| formula | space group | system | functional | remark | result |
|---|---|---|---|---|---|
| InAs0.375P0.625/Al0.5625Ga0.4375Sb on InP(001) | - | - | ML-HSE06 + SOC | this method failed a lab check | conduction-band edge of Al$_{0.5625}$Ga$_{0.4375}$Sb above that of InAs$_{0.375}$P$_{0.625}$ 0.76 eV |
| TlOH | R3m | - | ML-r2SCAN | without LO-TO splitting | highest-frequency Γ mode without LO–TO splitting 3214 cm-1 |
| tetragonal Ac$_{4}$AsSe$_{3}$ | I4/mmm, #139 | - | ML-r2SCAN | - | resistivity ρ at 300 K 20.2 μΩ·cm |
| K3Fe2Sc(SeO3)6 | P-31m | - | ML-r2SCAN | - | hole effective mass 9.5 m0 |
| Cd deposited on InGaAs$_{2}$(110) | - | - | ML-r2SCAN | - | areal energy density of the interface 0.49 J m-2 |
| monoclinic C$_{12}$H$_{11}$ClN$_{2}$O$_{3}$ | P2$_{1}$, #4 | vacant oxygen site, at the defect's most favorable μ limit | ML-r²SCAN with HSE06 band edges | further charges may be stable | E$_{form}$ (E$_{F}$ at midgap) 0.49 eV |
| film of CuTe(001) on hexagonal MoS$_{2}$(0001), fit 2 | - | - | ML-r²SCAN+rVV10 with HSE06 band edges | this method failed a lab check | Φ$_{Bn}$ 0.67 eV |
| film of Tb$_{2}$O$_{2}$Te(103) on tetragonal YSi$_{2}$(001) | - | - | ML-r²SCAN+rVV10 | this method failed a lab check | work of separation 1.03 J m-2 |
| Hf3Ti2Ga3 | P6/mmm | - | ML-r2SCAN | - | predicted band-gap energy 0.00 eV |
| melt-quenched amorphous Ge–As–Sb–Te (23 at.% Ge, 23 at.% As, 17 at.% Sb and 37 at.% Te) | - | - | ML-r²SCAN with HSE06's shift | a learned potential made the glass; this method failed a lab check | predicted Tauc-plot optical bandgap 0.50 eV |
| stack of two NbNi$_{2}$Te$_{2}$ monolayers | - | - | ML-r²SCAN+rVV10 | this method failed a lab check | work of separation 0.376 J m-2 |
| tetragonal KLi$_{2}$AsS$_{4}$ | I$\bar{4}$2m, #121 | at 300 kelvin | ML-r²SCAN+rVV10 | - | phonon thermal conductivity of the isotopically pure crystal 2.04 W/m-K |